Surrogate-model predictions

Crystal & Space group & Case & Method & Remark & Result \\
\hline
alpha-tin monoxide & P4/nmm & phosphorus substitutional on oxygen complexed with the manganese interstitial & estimated HSE06 & shallow levels aren't counted & (+2/+1) defect level above the top of the valence band 0.46 eV \\
zinc oxide (ZnO) & - & chromium interstitial complexed with the lithium interstitial & estimated HSE06 & - & pair binding energy (positive means attraction) for Cr_i (q = +1) + Li_i (q = +1) ⇌ (Cr_i–Li_i) (q = +2) -0.3 eV \\